Estimated by a model fitted to DFT

Within ML-estimated r2SCAN+rVV10, a LaRu<sub>2</sub>(100)/LaCd(100) stack is found to have a work of separation per unit area of 2.98 J/m2. a NbPd<sub>3</sub>(112)/NbSb<sub>2</sub>(10-1) stack was studied in ML-estimated r2SCAN+rVV10, where its work of separation per unit area equals 2.17 J/m2. Within ML-estimated r2SCAN+rVV10, a HoHg(110)/SiC<sub>2</sub>N<sub>4</sub>(110) stack (remark: this method failed a lab check: work of separation) is found to have a work of separation per unit area of 1.42 J/m2. TaN(110) (rock salt type) covered by Ti(0001) was studied in ML-estimated r2SCAN+rVV10 (remark: this method has passed no lab check, and failed one on pairs that react), where its interface separation energy equals 4.75 J/m2. Within ML-estimated r2SCAN+rVV10, an Al(111)/NiMnSb(110) stack is found to have a work of separation per unit area of 2.09 J/m2. a Pb(111)/Nb<sub>2</sub>GaC(0001) stack was studied in ML-estimated r2SCAN+rVV10, where its work of separation per unit area equals 2.66 J/m2. a Ti<sub>2</sub>O(0001)/MgMoN<sub>2</sub>(10-10) stack was studied in ML-estimated r2SCAN+rVV10 (remark: this method failed a lab check: work of separation), where its work of separation per unit area equals 2.82 J/m2. Within ML-estimated r2SCAN+rVV10, a BaAg<sub>5</sub>(10-10)/K<sub>2</sub>PtS<sub>2</sub>(001) stack (remark: this method failed a lab check: work of separation) is found to have a work of separation per unit area of 0.45 J/m2. Within ML-estimated r2SCAN+rVV10, an Al(110)/V<sub>3</sub>B<sub>2</sub>(201) stack is found to have a work of separation per unit area of 3.35 J/m2. Within ML-estimated r2SCAN+rVV10, a KCl(110)/OsAl<sub>2</sub>(001) stack is found to have a work of separation per unit area of 0.46 J/m2. Mo(110) on Li2CO3(001) (zabuyelite structure) was studied in ML-estimated r2SCAN+rVV10 (remark: this method failed a lab check: a work of adhesion's change between two substrates), where its interface separation energy equals 0.51 J/m2. Within ML-estimated r2SCAN+rVV10, a FeNi<sub>3</sub>(100)/Ga<sub>2</sub>AsP(001) [zincblende (100)] stack (remark: this method failed a lab check: work of separation) is found to have a work of separation per unit area of 3.29 J/m2. an InBi(102)/Cu(100) stack was studied in ML-estimated r2SCAN+rVV10, where its work of separation per unit area equals 1.5 J/m2. Within ML-estimated r2SCAN+rVV10, Pm-3m ScAl3(110) on P-421c Pd4Se(100) is found to have a work of separation per unit area of 4.42 J/m2. Within ML-estimated r2SCAN+rVV10, a CoGa<sub>3</sub>(111)/ZrNi<sub>3</sub>(0001) stack is found to have a work of separation per unit area of 3.28 J/m2. a HoRh(111)/LaCu<sub>2</sub>(10-11) stack was studied in ML-estimated r2SCAN+rVV10, where its work of separation per unit area equals 2.88 J/m2. Within ML-estimated r2SCAN+rVV10, a BaNbO<sub>3</sub>(110)/Ta<sub>2</sub>Se<sub>3</sub>(10-1) stack is found to have a work of separation per unit area of 0.95 J/m2. Within ML-estimated r2SCAN+rVV10, an Y<sub>2</sub>C(0001)/NdN(100) stack (remark: this method failed a lab check: work of separation) is found to have a work of separation per unit area of 1.44 J/m2. Within ML-estimated r2SCAN+rVV10, a PaAs<sub>2</sub>(001)/VN(100) stack is found to have a work of separation per unit area of 1.22 J/m2. Within ML-estimated r2SCAN+rVV10, a Rh<sub>2</sub>P(110)/Ba<sub>2</sub>ZnN<sub>2</sub>(001) stack (remark: this method failed a lab check: work of separation) is found to have a work of separation per unit area of 1.26 J/m2. Within ML-estimated r2SCAN+rVV10, a ThN(100)/Na<sub>3</sub>As(0001) stack (remark: this method failed a lab check: work of separation) is found to have a work of separation per unit area of 0.61 J/m2. a PtSi(100)/Ti<sub>2</sub>AlN(0001) stack was studied in ML-estimated r2SCAN+rVV10, where its work of separation per unit area equals 4.44 J/m2. a Sr<sub>2</sub>PdO<sub>3</sub>(101)/BaGeF<sub>6</sub>(01-12) stack was studied in ML-estimated r2SCAN+rVV10, where its work of separation per unit area equals 0.66 J/m2. Cmc21 Bi2GeO5(110) on I4/mmm SrO2(001) was studied in ML-estimated r2SCAN+rVV10, where its work of separation per unit area equals 0.46 J/m2.